Sc2CaIr3 (space group P4/mmm) / ML-r2SCAN / imaginary part of the interband dielectric function at 1.25 eV 26
Lu3Ga5O12 (space group Ia-3d), substitutional silicon on the gallium site / ML-r2SCAN with HSE06 band edges (remark: further charges may be stable) / (+1/0) donor level below the conduction band 0.0 eV
Ba4Au3Cu3 (space group R3m) / ML-r2SCAN+rVV10 / Young's modulus (Y) 38 GPa
CaZn8 (space group I4/mmm) / ML-r2SCAN / optical reflectivity R at 633 nm 83 %
AgBaNpO4 (space group I4mm) / ML-r2SCAN+rVV10 / me* along c 19 m_e
Ni9CuSi2 (space group P1) / ML-r2SCAN / imaginary part of the interband dielectric function at 1 eV 55
6H-SiC(000-1) with a Re2P overlayer / ML-r2SCAN with HSE06 band edges (remark: this method failed a lab check) / p-SBH 1.7 eV
Sn2Pt3ZnAl4 (space group P-4m2) / ML-r2SCAN / atomisation energy per atom including spin-orbit effects 4.4 eV/atom
Rh4MgAg2Au (space group R-3m) / ML-r2SCAN / stiffness matrix element C12 132 GPa
HgBeSe2 (space group Pna2_1) / ML-r2SCAN+rVV10 and r2SCAN / magnitude of dh 0.8 pC/N
Pd5O6 (space group C2/m) / ML-r2SCAN+U / V/N 12 Å³ per atom
amorphous Zn69Zr24As7 oxide / ML-r2SCAN with HSE06's shift (remark: a learned potential made the glass; this method failed a lab check) / n at 633 nm 2.03
Li2AgPbCl4 (space group Pmn2_1) / ML-r2SCAN+rVV10 shifted to the HSE06 gap / maximum theoretical PV efficiency for a 0.5-micrometer-thick absorber (direct absorption only) 5 %
Cu2Ag3Pb5Se5 (space group P2_1) / ML-r2SCAN / shear-wave speed cs 1.4 km s⁻¹
C8H15Br3HgN2 (space group Cc) / ML-r2SCAN+rVV10 / bandgap calculated with spin–orbit coupling (SOC) 3.2 eV
BiBaPd (space group P2_1/c) / ML-r2SCAN / imaginary part of the interband dielectric function at 3 eV 10
AgIn5Te8 (space group P-42m) / ML-r2SCAN+rVV10 shifted to the HSE06 gap / absorption threshold for vertical transitions at α = 1 μm⁻¹ 1.2 eV
Ba2Nb2Ga4Ag2B2Au5 (space group P-3m1) / ML-r2SCAN / imaginary part of the interband dielectric function at 0.5 eV 44
Pd2CuMg3In3 (space group P-62m) / ML-r2SCAN / optical reflectivity R at 633 nm 70 %
NaInThCl6 (space group P-31c) / ML-r2SCAN+rVV10 shifted to the HSE06 gap / Abbe coefficient 25
NaCr3(SO4)2(OH)6 (space group R-3m) / ML-r2SCAN+U / phonon contribution to the Helmholtz free energy (T = 298 K) 122 meV per atom
Hf5Sb2 (space group Cmcm) / ML-r2SCAN / density 12 g cm⁻³
Ca5Ga2Se4S4 (space group P2_1), substitutional chromium on the gallium site, under the most favorable growth conditions for the defect / ML-r2SCAN with HSE06 band edges (remark: further charges may be stable) / charge-state 0 formation energy (EF at the VB maximum) 1.0 eV
DyTi2 (space group Cmmm) / ML-r2SCAN / stiffness matrix element C33 106 GPa